Rough figures, taken from calculations and perturbed at random.

Property: vacancy formation energy; system: the cobalt–vacancy pair moving on the gold sublattice in fcc Au (Fm-3m, cubic); approximate DFT-r2SCAN value: about 1.03 eV.
The vacancy formation energy that approximate DFT-r2SCAN assigns to the titanium–vacancy pair moving on the gold sublattice in fcc Au (Fm-3m, cubic) is about 0.04 eV.
The approximate DFT-r2SCAN result for the vacancy formation energy of the palladium–vacancy pair moving on the rhodium sublattice in fcc Rh (Fm-3m, cubic) is 1.90 eV.
If you need the vacancy formation energy for the niobium–vacancy pair moving on the nickel sublattice in fcc Ni (Fm-3m, cubic), approximate DFT-r2SCAN gives 1.51 eV.
The vacancy formation energy obtained with approximate DFT-r2SCAN for the rhenium–vacancy pair moving on the iridium sublattice in fcc Ir (Fm-3m, cubic) is 1.3 eV.
We report the approximate DFT-r2SCAN vacancy formation energy for the magnesium–vacancy pair moving on the gold sublattice in fcc Au (Fm-3m, cubic) as about 0.68 eV.
The vacancy formation energy that approximate DFT-r2SCAN assigns to the tin–vacancy pair moving on the aluminum sublattice in fcc Al (Fm-3m, cubic) is 0.8 eV.
In the approximate DFT-r2SCAN description of the vanadium–vacancy pair moving on the tantalum sublattice in bcc Ta (Im-3m, cubic), the vacancy formation energy is 3.31 eV.
Question: For the chromium–vacancy pair moving on the tungsten sublattice in bcc W (Im-3m, cubic) (remark: The final single points moved r2SCAN's barrier by +0.25 eV, so it depends on the k-points, or on which electronic state a run finds), what is the vacancy formation energy in approximate DFT-r2SCAN? Answer: about 3.37 eV.
Approximate DFT-r2SCAN vacancy formation energy for the molybdenum–vacancy pair moving on the silver sublattice in fcc Ag (Fm-3m, cubic): 0.99 eV.
